{"compound": "SrBa3Ge2", "space_group": "Pmc21", "system": "N on Ge's site", "method": "ML-hybrid DFT (HSE06)", "remark": "further charges may be stable", "charge-state transition level (+1/0) referenced to the VBM [eV]": 0.39}
{"compound": "InZr3F15", "space_group": "R-3c", "system": "native In interstitial (In_i)", "method": "ML-hybrid DFT (HSE06)", "remark": "further charges may be stable", "charge-state transition level (+1/0) referenced to the VBM [eV]": 7.17}
{"compound": "Sr2GaScSe5", "space_group": "Cmc21", "system": "Sc-on-Ga antisite defect (Sc_Ga)", "method": "ML-r2SCAN+rVV10 with HSE06 band edges", "remark": "further charges may be stable", "charge-state transition level (+1/0) referenced to the VBM [eV]": 0.08}
{"compound": "Ba2HfReN5", "space_group": "P21/m", "system": "native N interstitial (N_i)", "method": "ML-DD-RSH-CAM", "remark": "further charges may be stable", "charge-state transition level (+1/0) referenced to the VBM [eV]": 1.55}
{"compound": "CaLa2GeO6", "space_group": "R-3", "system": "Mo on O's site", "method": "ML-hybrid DFT (HSE06)", "remark": "further charges may be stable", "charge-state transition level (+1/0) referenced to the VBM [eV]": 3.51}
{"compound": "CaV2O6 (calcium metavanadate)", "space_group": "C2/m", "system": "Cl atom occupying an O lattice site (Cl_O)", "method": "ML-r2SCAN with HSE06 band edges", "remark": "further charges may be stable", "charge-state transition level (+1/0) referenced to the VBM [eV]": 2.57}
{"compound": "KBe4P3", "space_group": "R-3m", "system": "P vacancy (V_P)", "method": "ML-DD-RSH-CAM", "remark": "further charges may be stable", "charge-state transition level (+1/0) referenced to the VBM [eV]": 1.49}
{"compound": "RaBrF", "space_group": "P4/nmm", "system": "S atom occupying a F lattice site (S_F)", "method": "ML-hybrid DFT (HSE06)", "remark": "further charges may be stable", "charge-state transition level (+1/0) referenced to the VBM [eV]": 2.12}
{"compound": "CaMg2P2", "space_group": "P-3m1", "system": "O atom occupying a P lattice site (O_P)", "method": "ML-hybrid DFT (HSE06)", "remark": "further charges may be stable", "charge-state transition level (+1/0) referenced to the VBM [eV]": 1.90}
{"compound": "K2AuP", "space_group": "Cmcm", "system": "Ba on Au's site", "method": "ML-hybrid DFT (HSE06)", "remark": "further charges may be stable", "charge-state transition level (+1/0) referenced to the VBM [eV]": 1.42}
{"compound": "Zn3GaAlSe6", "space_group": "R3", "system": "Cr on Zn's site", "method": "ML-DD-RSH-CAM", "remark": "further charges may be stable", "charge-state transition level (+1/0) referenced to the VBM [eV]": 0.74}
{"compound": "La3SbO6", "space_group": "Cmc21", "system": "Sb on La's site", "method": "ML-hybrid DFT (HSE06)", "remark": "further charges may be stable", "charge-state transition level (+1/0) referenced to the VBM [eV]": 0.95}
{"compound": "CaAl2O(BO3)2", "space_group": "R-3c", "system": "Y atom occupying a Ca lattice site (Y_Ca)", "method": "ML-r2SCAN with HSE06 band edges", "remark": "further charges may be stable", "charge-state transition level (+1/0) referenced to the VBM [eV]": 5.90}
{"compound": "LiBeP", "space_group": "P4/nmm", "system": "O on P's site", "method": "ML-r2SCAN with HSE06 band edges", "remark": "further charges may be stable", "charge-state transition level (+1/0) referenced to the VBM [eV]": 1.62}
{"compound": "GeS2", "space_group": "P21/c", "system": "C on S's site", "method": "ML-r2SCAN+rVV10 with HSE06 band edges", "remark": "further charges may be stable", "charge-state transition level (+1/0) referenced to the VBM [eV]": 1.21}
{"compound": "LuY3O6", "space_group": "C2", "system": "Mg on Y's site", "method": "ML-DD-RSH-CAM", "remark": "further charges may be stable", "charge-state transition level (+1/0) referenced to the VBM [eV]": 1.70}
{"compound": "Al2O3 (alumina)", "space_group": "R-3c", "system": "Co atom occupying an Al lattice site (Co_Al)", "method": "ML-PBE0", "remark": "further charges may be stable", "charge-state transition level (+1/0) referenced to the VBM [eV]": 1.26}
{"compound": "In2GeS4", "space_group": "Pnma", "system": "Ga atom occupying a Ge lattice site (Ga_Ge)", "method": "ML-hybrid DFT (HSE06)", "remark": "further charges may be stable", "charge-state transition level (+1/0) referenced to the VBM [eV]": 0.74}
{"compound": "Cu2O (cuprous oxide)", "space_group": "Pn-3m", "system": "Cr atom occupying a Cu lattice site (Cr_Cu)", "method": "ML-r2SCAN with HSE06 band edges", "remark": "further charges may be stable", "charge-state transition level (+1/0) referenced to the VBM [eV]": 1.03}
{"compound": "NaZnP", "space_group": "P4/nmm", "system": "Ca on Na's site", "method": "ML-hybrid DFT (HSE06)", "remark": "further charges may be stable", "charge-state transition level (+1/0) referenced to the VBM [eV]": 1.77}
{"compound": "BaZn2O3", "space_group": "Immm", "system": "Ce atom occupying a Zn lattice site (Ce_Zn)", "method": "ML-hybrid DFT (HSE06)", "remark": "further charges may be stable", "charge-state transition level (+1/0) referenced to the VBM [eV]": 3.18}
{"compound": "Ag2BeGeTe4", "space_group": "I-4", "system": "Ge-on-Te antisite defect (Ge_Te)", "method": "ML-hybrid DFT (HSE06)", "remark": "further charges may be stable", "charge-state transition level (+1/0) referenced to the VBM [eV]": 0.06}
{"compound": "Cd2SnGeP4", "space_group": "I-4", "system": "Sb on Ge's site", "method": "ML-r2SCAN with HSE06 band edges", "remark": "further charges may be stable", "charge-state transition level (+1/0) referenced to the VBM [eV]": 1.34}
{"compound": "Na2GdYSe4", "space_group": "R-3m", "system": "Zr atom occupying an Y lattice site (Zr_Y)", "method": "ML-r2SCAN with HSE06 band edges", "remark": "further charges may be stable", "charge-state transition level (+1/0) referenced to the VBM [eV]": 2.06}
{"compound": "LiSr3TaO6", "space_group": "R-3c", "system": "Sc atom occupying a Sr lattice site (Sc_Sr)", "method": "ML-hybrid DFT (HSE06)", "remark": "further charges may be stable", "charge-state transition level (+1/0) referenced to the VBM [eV]": 4.76}
{"compound": "InGaP2", "space_group": "I-42d", "system": "P on In's site", "method": "ML-hybrid DFT (HSE06)", "remark": "further charges may be stable", "charge-state transition level (+1/0) referenced to the VBM [eV]": 1.14}
{"compound": "YWN3", "space_group": "C2/c", "system": "C atom occupying a N lattice site (C_N)", "method": "ML-r2SCAN with HSE06 band edges", "remark": "further charges may be stable", "charge-state transition level (+1/0) referenced to the VBM [eV]": 0.97}
{"compound": "Mg2SnGeAs4", "space_group": "I-4", "system": "Sb on Sn's site", "method": "ML-DD-RSH-CAM", "remark": "further charges may be stable", "charge-state transition level (+1/0) referenced to the VBM [eV]": 1.46}
{"compound": "SrHgSe2", "space_group": "P3m1", "system": "Hg-on-Se antisite defect (Hg_Se)", "method": "ML-DD-RSH-CAM", "remark": "further charges may be stable", "charge-state transition level (+1/0) referenced to the VBM [eV]": 1.36}
{"compound": "Ca(OH)Br (calcium hydroxide bromide)", "space_group": "P63mc", "system": "Ba atom occupying a Br lattice site (Ba_Br)", "method": "ML-hybrid DFT (HSE06)", "remark": "further charges may be stable", "charge-state transition level (+1/0) referenced to the VBM [eV]": 4.70}
{"compound": "BaSe (barium selenide)", "space_group": "Fm-3m", "system": "F atom occupying a Se lattice site (F_Se)", "method": "ML-r2SCAN+rVV10 with HSE06 band edges", "remark": "further charges may be stable", "charge-state transition level (+1/0) referenced to the VBM [eV]": 2.75}
{"compound": "ordered Ge0.4375Si0.5625", "space_group": "Pm", "system": "As atom occupying a Ge lattice site (As_Ge)", "method": "ML-r2SCAN with HSE06 band edges", "remark": "further charges may be stable", "charge-state transition level (+1/0) referenced to the VBM [eV]": 0.95}